Estimated by a model fitted to DFT

formula & functional & remark & work of interfacial separation [J m⁻²] \\
\hline
Fm-3m HoTe(100) on P-6m2 WN(10-12) & surrogate r2SCAN+rVV10 & - & 2.33 \\
Cu(110)/LuNbO$_{4}$(110) & surrogate r2SCAN+rVV10 & this method failed a lab check: work of separation & 1.1 \\